Estimates from a network trained on simulations for real and hypothetical materials

Calculations on In_i in In4GaP5 (space group Imm2, No. 44) with ML-r2SCAN with HSE06 band edges (remark: further charges may be stable) yield a (+/0) defect level above the top of the valence band of 1.52 eV.
Calculations on Ag_Ba in GaAgBa4O6 (space group Cmcm, No. 63) with ML-r2SCAN with HSE06 band edges (remark: further charges may be stable) yield a (+/0) defect level above the top of the valence band of 0.36 eV.